Estimated by a model fitted to DFT

[estimated HSE06 hybrid DFT] hafnia (HfO2) (space group Pca21), complex formed by tin at the hafnium position and indium at the hafnium position: binding energy (positive if they attract) (between neutral defects) = 0.11 eV
[estimated HSE06 hybrid DFT] α-quartz silica (space group P3221), complex formed by interstitial oxygen and boron at the silicon position: binding energy (positive if they attract) (B_Si(-1) + O_i(-2) → B_Si–O_i(-3)) = -1.65 eV
[estimated HSE06 hybrid DFT] diamond-cubic germanium, complex formed by substitutional zinc and substitutional indium: binding energy (positive if they attract) (between neutral defects) = 0.06 eV
[ML-predicted HSE06 hybrid DFT] monoclinic zirconium dioxide (space group P21/c), complex formed by nickel at the zirconium position and barium at the zirconium position: binding energy (positive if they attract) (between neutral defects) = 1.54 eV
[ML-predicted HSE06 hybrid DFT] 4H-silicon carbide, complex formed by a nitrogen interstitial defect and an iron interstitial defect: binding energy (positive if they attract) (Fe_i(0) + N_i(-1) → Fe_i–N_i(-1)) = 1.12 eV
[ML-estimated HSE06 hybrid DFT] ordered Hf0.5Zr0.5O2 (space group Pc), complex formed by antisite oxygen on the hafnium sublattice and gallium at the hafnium position, atomically ordered alloy (remark: shallow levels aren't counted): transition level above valence band (+1/0) = 1.36 eV
[ML-predicted r2SCAN meta-GGA] anatase titanium dioxide, fluorine–vacancy pair moving on the oxygen sublattice, 3+ charge state: migration barrier = 1.35 eV
[ML-predicted HSE06 hybrid DFT] zinc blende ZnS (space group F-43m), complex formed by fluorine at the sulfur position and silver at the zinc position (remark: shallow levels aren't counted): transition level below conduction band (+1/0) = 3.19 eV